Formula & Space group & Theory & Remark & Result \\
\hline
film of Tc3Ru on ZrO2 & - & ML-r2SCAN meta-GGA & a learned potential made the glass & unrelaxed work of separation 2.60 J/m² \\
stack with a mixed oxide of calcium (50%) and cerium (50%) between amorphous SiO2 and amorphous HfO2 & - & ML-r2SCAN meta-GGA & a learned potential made the glass; this method failed a lab check; the HfO2 is largely crystalline & threshold shift -0.632 V \\
PdN2F3 & C2/m & ML-r2SCAN+rVV10 & - & mean electron effective mass 3.1 m_e \\
C11H14IN3O & P21 & ML-r2SCAN+rVV10 & - & mean electron effective mass 6.8 m_e \\